Na2BeSiS4 (I-4, tetragonal), V_Si⁰, at the Si-rich extreme; ML-r2SCAN+rVV10; defect formation energy: 4.8 eV
YScB4 (P6/mmm, hexagonal); ML-DFT (PBEsol); electron-phonon resistivity at 300 K: 11 uOhm cm
Zr3W3N (Fd-3m, cubic), V_Zr⁰, at the Zr-rich extreme; ML-r2SCAN meta-GGA; defect formation energy: 4.2 eV
Cmcm CaPtO3(010) on Pnnm OsP2(101); ML-r2SCAN+rVV10 (remark: this method failed a lab check); work of interfacial separation: 2.3 J/m²
amorphous B13Fe44H8Si35 (mass density 2.698 g cm⁻³); ML-r2SCAN+rVV10 (remark: a learned potential made the glass); energy of formation: 0.2 eV/atom
In0.625Ga0.375As0.9375P0.0625/Hg0.6875Mg0.3125S0.9375Se0.0625 heterostructure on a (110) GaAs substrate; ML-HSE06 + SOC (remark: this method failed a lab check); CBO (Hg0.6875Mg0.3125S0.9375Se0.0625 relative to In0.625Ga0.375As0.9375P0.0625): -0.5 eV
2L-ZrTe2; ML-r2SCAN+rVV10 (remark: this method failed a lab check); interlayer separation energy: 0.32 J/m²
amorphous SiO2/HfO2 with an oxide layer of 50% Nb and 50% Ge; ML-r2SCAN meta-GGA (remark: a learned potential made the glass; this method failed a lab check; the HfO2 is largely crystalline); ΔVt: -0.15 V
β-Al0.25In0.5Ga1.25O3/β-Ga2O3 heterostructure on a (−201) β-Al0.5Ga1.5O3 substrate; an ML model of a dielectric-dependent hybrid + SOC (remark: this method failed a lab check); VBO (β-Al0.25In0.5Ga1.25O3 relative to β-Ga2O3): 0.4 eV
Ge/SiSn (3.125% Sn) heterostructure on a (110) GaAs substrate; ML-HSE06 + SOC (remark: this method failed a lab check); CBO (Si0.96875Sn0.03125 relative to Ge): -0.4 eV
RuAl(110) on a ZrO2-terminated BaZrO3(001) substrate; ML-r2SCAN+rVV10 with HSE06 band edges; n-SBH: 1.7 eV
NaCuF5 (C2/m, monoclinic); ML-r2SCAN+U+rVV10; heat of formation: -1.8 eV/atom
Ir(001) on a SrF2(111) substrate; ML-r2SCAN+rVV10 with HSE06 band edges; n-SBH: 4.3 eV
Y5NiCu4 (P4/mmm), (110) surface; ML-r2SCAN meta-GGA; E_surf: 1.2 J/m²
YGaO3 (Pnma, orthorhombic); ML-evGW0; predicted bandgap energy: 6.8 eV
Fe2Co3Ga (P-3m1); ML-r2SCAN, quasi-harmonic to first order; r²SCAN orientation-averaged coefficient of linear thermal expansion at 300 K: 9 ppm/°C
Dy3YV4O16 (I41/a); ML-r2SCAN meta-GGA; electron band mass: 3 mₑ
P6/mmm TaB2(10-12)/I-42m Zr3GeO8(101) contact; ML-r2SCAN+rVV10 with HSE06 band edges (remark: this method failed a lab check); n-SBH: 1.5 eV
SnTiNb4O8N4 (C2/m), (130) surface; ML-r2SCAN meta-GGA; E_surf: 1.0 J/m²
I-42d CdSnAs2(110) covered by Cmce LaOS(201); ML-r2SCAN+rVV10 with HSE06 band edges; VBO (LaOS relative to CdSnAs2): -0.5 eV
Bi2S3 (R-3m), (0001) surface, from the bulk band edges; ML-r2SCAN+rVV10; valence band maximum below the vacuum level: 6.3 eV
ZnGeSb2 (P21/c), (010) surface; ML-r2SCAN+rVV10; E_surf: 0.5 J/m²
Hf4Rh5Pt (C2/m), (11-1) surface; ML-RPBE; RPBE adsorption energy of S: -2.4 eV
K(110) on La2SiO5(−101) (X1 oxyorthosilicate structure); ML-r2SCAN+rVV10 with HSE06 band edges; n-SBH: 1.4 eV